Crystal; Space group; Case; Theory; Remark; Result
orthorhombic As3 Nd1 O9; C222₁, no. 20; (110) surface plane, from the bulk band edges; ML-HSE06; 4f levels left out; ionization energy 8.5 eV
P213 PtAl(111) on P63/mmc BN(0001), fit 2; -; -; ML-r2SCAN+rVV10; this method failed a lab check; work of separation 0.5 J/m²
P63mc BeO(11-20) on P21 HfZrO4(102) [ferroelectric hafnia (210)]; -; -; ML-r2SCAN+rVV10 with HSE06 band edges; -; valence offset (film less substrate) -0.6 eV
a-Se-Sb-Ge (16 at.% Sb and 5 at.% Ge, balance Se); -; -; ML-r2SCAN+rVV10; a learned potential made the glass; formation energy 0.0 eV/atom
Ag3Sb on InAs(001); -; -; ML-r2SCAN with HSE06 band edges; this method failed a lab check; electron barrier -0.3 eV
hexagonal intermetallic Rb₂Ba₅NiAg₁₈; P6̄m2, no. 187; -; ML-r2SCAN+rVV10; -; bulk modulus 36 GPa
monoclinic CsBr₂ (cesium bromide); C2/m, no. 12; -; ML-r2SCAN+rVV10; -; bulk modulus 12 GPa
a-Ge₀.₉Ga₀.₁O₁.₉₅–SiGe interface; -; -; ML-r2SCAN with hybrid band edges; "a learned potential made the glass; this method failed a lab check"; electron barrier 0.8 eV